# Surrogate-model predictions for possibly hypothetical materials

Mg2LaYSe4 in P2/m | ML-r2SCAN+rVV10 | optical reflectivity R at 633 nm: 15.1 %
Sc4Co3Cu in P4/mmm | ML-r²SCAN | reflectance trough wavelength: 550 nm
C14H26MnO20Zn2 in P-1 | ML-r2SCAN+U+rVV10 shifted to the HSE06 gap | refractive index extrapolated to infinite wavelength: 1.66
Ca3Mg7Ag4 in C2/m | ML-r²SCAN | spectral extent of optical hyperbolicity: 0.000 eV